At the ML-r2SCAN+rVV10 with HSE06 band edges level, the L12 VIr3(111)/cubic In2O3(110) interface (remark: this method failed a lab check) shows an electron injection barrier of -0.26 eV.
According to ML-r2SCAN+rVV10 with HSE06 band edges, the rock-salt NdSb(100)/tetragonal AgGaSe2(101) interface (remark: this method failed a lab check; 4f levels left out) has an electron injection barrier of 0.32 eV.
According to ML-r2SCAN+rVV10 with HSE06 band edges, the monoclinic NbTe2(20-1)/cubic LaAlO3(110) interface (remark: this method failed a lab check) has an electron injection barrier of 2.38 eV.
At the ML-r2SCAN+rVV10 with HSE06 band edges level, the fcc Ag(110)/tetragonal Pb2ZrTiO6(110) [perovskite (100)] interface (remark: this method failed a lab check) shows an electron injection barrier of 0.85 eV.
At the ML-r2SCAN+rVV10 with HSE06 band edges level, the cubic ZrRu(100)/half-Heusler ThNiSn(110) interface (remark: this method failed a lab check) shows an electron injection barrier of 0.04 eV.
According to ML-r2SCAN+rVV10 with HSE06 band edges, the fcc Pt(100)/trigonal MgO2H2(0001) interface (remark: this method failed a lab check) has an electron injection barrier of 5.30 eV.
At the ML-r2SCAN+rVV10 with HSE06 band edges level, the trigonal Zr5Te6(10-11)/cubic GaP(110) interface (remark: this method failed a lab check) shows an electron injection barrier of 1.05 eV.
At the ML-r2SCAN+rVV10 with HSE06 band edges level, the cubic CoSi2(110)/cubic KNiF3(100) interface (remark: this method failed a lab check) shows an electron injection barrier of 3.32 eV.
According to ML-r2SCAN+rVV10 with HSE06 band edges, the tetragonal NbP(001)/cubic BaSnO3(110) interface (remark: this method failed a lab check) has an electron injection barrier of -0.68 eV.
According to ML-r2SCAN+rVV10 with HSE06 band edges, P63/mmc Co(0001) on C2/m Gd3BiO3(100) (remark: this method failed a lab check; 4f levels left out) has an electron injection barrier of 0.93 eV.
According to ML-r2SCAN+rVV10 with HSE06 band edges, the cubic Mo3Ga(111)/hexagonal WS2(0001) interface (remark: this method failed a lab check) has an electron injection barrier of 0.60 eV.
According to ML-r2SCAN+rVV10 with HSE06 band edges, the cubic TaC(100)/mullite-type Bi2Al4O9(001) interface (remark: this method failed a lab check) has an electron injection barrier of 1.34 eV.
At the ML-r2SCAN+rVV10 with HSE06 band edges level, the fcc Au(111)/cubic SnTe(100) interface (remark: this method failed a lab check) shows an electron injection barrier of 0.40 eV.
At the ML-r2SCAN+rVV10 with HSE06 band edges level, the hexagonal HfB2(0001)/antifluorite K2S(111) interface (remark: this method failed a lab check) shows an electron injection barrier of 2.84 eV.
According to ML-r2SCAN+rVV10 with HSE06 band edges, the cubic TiW(100) [bcc (100)]/rhombohedral Bi2Se3(0001) interface (remark: this method failed a lab check) has an electron injection barrier of -0.49 eV.
According to ML-r2SCAN+rVV10 with HSE06 band edges, the TiSi2(010) [Fddd]/cubic GaSb(100) interface (remark: this method failed a lab check) has an electron injection barrier of 0.59 eV.
According to ML-r2SCAN+rVV10 with HSE06 band edges, the hexagonal NbN(10-10)/hexagonal CdSe(10-10) interface (remark: this method failed a lab check) has an electron injection barrier of 0.76 eV.
At the ML-r2SCAN+rVV10 with HSE06 band edges level, Fm-3m Pt(111) on Pnma BaCO3(001) (remark: this method failed a lab check) shows an electron injection barrier of 4.53 eV.
At the ML-r2SCAN+rVV10 with HSE06 band edges level, the orthorhombic SrNbO3(101)/tetragonal Pb2ZrTiO6(100) [perovskite (110)] interface (remark: this method failed a lab check) shows an electron injection barrier of 0.48 eV.
At the ML-r2SCAN+rVV10 with HSE06 band edges level, the monoclinic TaAs2(10-1)/cubic GaP(100) interface, coincidence cell 2 (remark: this method failed a lab check) shows an electron injection barrier of 1.51 eV.
According to ML-r2SCAN+rVV10 with HSE06 band edges, the cubic TbHg(110)/cubic PbS(100) interface, coincidence cell 2 (remark: this method failed a lab check; 4f levels left out) has an electron injection barrier of -0.20 eV.
At the ML-r2SCAN+rVV10 with HSE06 band edges level, the cubic LaSb(100)/cubic BaZrO3(100) interface, coincidence cell 2 (remark: this method failed a lab check) shows an electron injection barrier of 0.80 eV.
According to ML-r2SCAN+rVV10 with HSE06 band edges, the CsCl-type TbZn(110)/rhombohedral CaPdF6(11-20) interface (remark: this method failed a lab check; 4f levels left out) has an electron injection barrier of 0.77 eV.
At the ML-r2SCAN+rVV10 with HSE06 band edges level, the C49 ZrSi2(001)/cubic MgAl2O4(100) interface (remark: this method failed a lab check) shows an electron injection barrier of 2.76 eV.